Learned estimates of DFT results for possibly hypothetical materials

ML-DFT-PBEsol predicts that an Y3Al11ZnFe3Ru6(103) slab (#139) has a work function of 4.0 eV.